Estimates for ideal, clean interfaces

Within surrogate r²SCAN+rVV10, a hexagonal Cd (10-11)/orthorhombic SrSn (111) junction is found to have a work of separation of 1.2 J/m².

a cubic TiC (100)/cubic TiRe (110) junction was studied in surrogate r²SCAN+rVV10, where its work of separation equals 4.61 J/m².

Within surrogate r²SCAN+rVV10, a cubic Ba$_3$SnO (100)/monoclinic HfTe$_3$ (001) junction is found to have a work of separation of 1.51 J/m².

Within surrogate r²SCAN+rVV10, Hf(0001) on Hf-ended SrHfO3(101) (orthorhombic perovskite structure) (remark: this method failed a lab check: a work of adhesion's change between two substrates) is found to have a work of separation of 1.98 J/m².

Within surrogate r²SCAN+rVV10, Fm-3m LaSb(100) on Fm-3m CoSi2(111) is found to have a work of separation of 1.6 J/m².

Within surrogate r²SCAN+rVV10, Pm-3n Nb3Au(100) on Cmce Ta3I7(001) (remark: this method failed a lab check: work of separation) is found to have a work of separation of 0.99 J/m².

Within surrogate r²SCAN+rVV10, a cubic CdSe (110)/cubic Mg$_3$NF$_3$ (100) junction is found to have a work of separation of 0.47 J/m².

Pm-3m TmAu(111) on R-3m KErTe2(10-14) was studied in surrogate r²SCAN+rVV10 (remark: this method failed a lab check: work of separation), where its work of separation equals 1.28 J/m².

a cubic TiW (110) [bcc (110)]/cubic Pd$_{16}$S$_7$ (110) junction was studied in surrogate r²SCAN+rVV10, where its work of separation equals 4.38 J/m².

Within surrogate r²SCAN+rVV10, a hexagonal ThNi$_2$ (10-11)/hexagonal NiSb (10-10) junction is found to have a work of separation of 2.73 J/m².

Within surrogate r²SCAN+rVV10, Pt (001) deposited on Sc-terminated aluminium diboride-structured ScB$_2$ (11−21) (remark: this method has passed no lab check, and failed one on pairs that react) is found to have a work of separation of 4.5 J/m².

Within surrogate r²SCAN+rVV10, a trigonal SiO$_2$ (10-10)/orthorhombic KAuO$_2$ (011) junction is found to have a work of separation of 1.5 J/m².

a cubic Ir (111)/orthorhombic HfSi$_2$ (021) junction was studied in surrogate r²SCAN+rVV10, where its work of separation equals 4.82 J/m².

Within surrogate r²SCAN+rVV10, a cubic NiSi$_2$ (110)/cubic Mg$_2$Sn (110) junction (remark: this method failed a lab check: work of separation) is found to have a work of separation of 1.43 J/m².

Within surrogate r²SCAN+rVV10, a tetragonal CrO$_2$ (100)/cubic Pd$_{13}$Te$_3$ (100) junction is found to have a work of separation of 1.64 J/m².

R3m Ga3PO7(11-20) on Pnma SrIn2O4(001) was studied in surrogate r²SCAN+rVV10, where its work of separation equals 2.28 J/m².